Approximate values: calculated results with some random noise added.

The approximate r2SCAN with HSE06 band edges value of the electron Schottky barrier for the ScIr/c-BN(001) interface (remark: this method failed its lab check) is 3.4 eV.
The conduction band offset E_c(WTeS) − E_c(arsenene) for the WTeS/arsenene vdW heterojunction, according to approximate r2SCAN+rVV10 with HSE06 band edges, is about -0.64 eV.
For C on O's site next to W on In's site in bixbyite In2O3 (Ia-3) (remark: C_O–W_In(+5) has rearranged away from the named sites; the host may rearrange around C_O–W_In(+5); C_O–W_In(+5) may not be converged; a level of C_O–W_In may be missing), the charge-state transition level (+5/+3) referenced to the VBM at the approximate r²SCAN level of theory is about 0.7 eV.
For a system consisting of Al0.5Ga0.5As on (001) GaAs with Te substitution for As at the interface (sheet concentration of 1.56×10¹⁴ atoms/cm²), the approximate HSE ΔE_seg (Al0.5Ga0.5As bulk → interface) is -0.1 eV.
When amorphous SiO0.44N1.04 on an InAlAs2 substrate (remark: a learned potential made the glass; this method failed its lab check) is treated with approximate r2SCAN with hybrid band edges, the conduction band offset (Si1O0.44N1.04 minus InAlAs2) is 2.7 eV.
The charge-state transition level (0/-1) under the CBM for B on Ga's site next to Cu on Ga's site in zinc-blende GaAs (F-43m), according to approximate HSE, is 1.21 eV.
Method: approximate r²SCAN; property: energy of the highest-lying transition state in which the impurity atom moves; structure: La migration by the vacancy mechanism in Y2O3 (Ia-3, bixbyite, on Y's site, paired with a vacancy of Y, charge -3); value: about 2.2 eV.
[approximate r2SCAN+rVV10 with HSE06 band edges] The valence band offset E_v(ZnSnSb2) − E_v(BN) for a film of ZnSnSb2(110) on cubic BN(110) is about 2.80 eV.
Density functional theory with approximate HSE puts the charge-state transition level (+2/+1) under the CBM for the Ge_Ga-O_i associate in monoclinic Ga2O3 at 2.87 eV.
The approximate r2SCAN with HSE06 band edges value of the electron Schottky barrier for the VCoSi/3C-SiC(001) interface (remark: this method failed its lab check) is about 0.2 eV.
The metastable charge-state transition level (0/-1) referenced to the VBM obtained with approximate r²SCAN for the Ca_Zr-Hf_Zr associate in monoclinic O2Zr (remark: the host may rearrange around Ca_Zr–Hf_Zr(0)) is 0.7 eV.
We consider Mo3Nb on an amorphous ZrO2 substrate (remark: a learned potential made the glass), for which the approximate r²SCAN work of adhesion W_ad for rigid separation is about 3.3 J/m2.
Here the energy of segregation from the germanium interior to the interface for the GaAs/Ge(001) heterojunction with Be replacing an interfacial Ge atom (sheet concentration of 0.78×10¹⁴ atoms/cm²) is given by approximate r²SCAN as -0.65 eV.
If approximate PBE0 is used for the Lu_Hf-W_Hf associate in monoclinic HfO2 (P21/c, No. 14), the resulting charge-state transition level (+1/0) referenced to the VBM is 2.7 eV.
The table lists the approximate PBE0 charge-state transition level (+7/+5) referenced to the VBM for the C_O-Zr_In associate in bixbyite In2O3 (remark: C_O–Zr_In(+7) may not be converged; the host may rearrange around C_O–Zr_In(+5); C_O–Zr_In(+5) may not be converged) as 1.44 eV.
The approximate r²SCAN data give the lowest total energy found for defects 4.47 Å apart minus that of the nearest pair in the +2 charge state for the Ge_Ga-Sn_Ga associate in β-Ga2O3 as -0.13 eV.
